Estimated by a model fitted to DFT

[ML-estimated r²SCAN+rVV10] orthorhombic Bi₂SiO₅(110) with an orthorhombic NiGe(101) overlayer (remark: this method failed a lab check: work of separation): work of separation = 1.17 J/m²
[ML-estimated r²SCAN+rVV10] tetragonal TaP(001) with a tetragonal TiAlN₂(001) [rock salt (100)] overlayer: work of separation = 3.28 J/m²
[ML-estimated r²SCAN+rVV10] Be(0001) on top of WO₂(100) (remark: this method has passed no lab check, and failed one on pairs that react): work of separation = 1.65 J/m²
[ML-estimated r²SCAN+rVV10] Cd(0001) on Mg-ended KMgF3(001) (cubic perovskite structure) (remark: this method failed a lab check: a work of adhesion's change between two substrates): work of separation = 0.3 J/m²
[ML-estimated r²SCAN+rVV10] P63/mmc MnBi(10-10) on Fm-3m Pt(100): work of separation = 3.48 J/m²
[ML-estimated r²SCAN+rVV10] hexagonal Sc₂O₂S(0001) with an orthorhombic TiGe₂(111) overlayer (remark: this method failed a lab check: work of separation): work of separation = 0.36 J/m²
[ML-estimated r²SCAN+rVV10] tetragonal TeO₂(100) with an orthorhombic MoP₂(021) overlayer (remark: this method failed a lab check: work of separation): work of separation = 1.27 J/m²
[ML-estimated r²SCAN+rVV10] Cmcm CrB(010) on P63/mmc NiSb(0001): work of separation = 4.19 J/m²